Neural-network predictions for known or invented materials:

| Crystal | Space group | Theory | low-frequency dielectric constant |
|---|---|---|---|
| CaTi4N6 | #63 | ML-PBE0 | 89 |
| Na3Ca2PaS6 | #11 | ML-r²SCAN | 11.8 |
| LiCoF5 | #15 | ML-r2SCAN+U and HSE06 | 6.6 |
| CeHf2O6 | #60 | ML-HSE06 | 25.0 |
| Ti3O5 | #2 | ML-PBEsol+U | 26.8 |
| KY2CuS4 | #63 | ML-r²SCAN | 13.6 |
| NaCaVF6 | #163 | ML-r2SCAN+U and PBEsol+U | 6.32 |
| RaYAgTe2Se | #63 | ML-r2SCAN and r2SCAN+rVV10 | 14.9 |
| LiTa3O6(TeO3)2 | #155 | ML-r2SCANh | 31.9 |
| Sr6RhSc(BO3)6 | R-3 | ML-r²SCAN | 10.2 |
| AgMnFeO4 | #10 | ML-r2SCAN+U and HSE06 | 12.3 |
| RbK3(SeO3)2 | #5 | ML-r²SCAN | 7.0 |
| huntite-type HoAl3(BO3)4 | - | ML-r2SCAN+U and HSE06 | 10.1 |
| Au4SiP8 | I41/a | ML-r²SCAN | 17.6 |
| In2Te2S | #9 | ML-r2SCAN+rVV10 | 12.0 |
| MgZnS2 | #122 | ML-r2SCAN and r2SCAN+rVV10 | 7.3 |
| BaCdB2O5 | #15 | ML-r²SCAN | 9.1 |
| InZrSbS6 | #215 | ML-r2SCAN+U and HSE06 | 19.6 |
| Y2Se3S | #2 | ML-r²SCAN | 18.2 |
| Pb2NbO2(SeO3)2Cl | #4 | ML-r2SCANh | 24.2 |
| BeSi4S9 | #136 | ML-HSEsol | 5.15 |
| BaGa2As2O | #186 | ML-r2SCANh | 13.1 |
| MgThAs2 | #122 | ML-r²SCAN | 25.0 |
| Ga3CrO6 | #11 | ML-r2SCAN+U | 11.0 |